Approximate values from a learned model for known or invented materials (not calculations)

At the ML-r2SCAN+rVV10 with HSE06 band edges level, MoS₂ (0001) (R3m)/NaI (110) (Fm-3m) shows a valence band offset ΔEv (positive if lower in the substrate) of 0.45 eV.